Estimated by a model fitted to DFT

{"compound": "Ta (110) [Im-3m]/NiSi (001) [Pnma]", "method": "ML-r²SCAN+rVV10", "ideal work of separation (W_sep) [J/m^2]": 4.34}
{"compound": "CsAu (110) [Pm-3m]/Ag2GeS3 (010) [Cmc2_1]", "method": "ML-r²SCAN+rVV10", "ideal work of separation (W_sep) [J/m^2]": 0.68}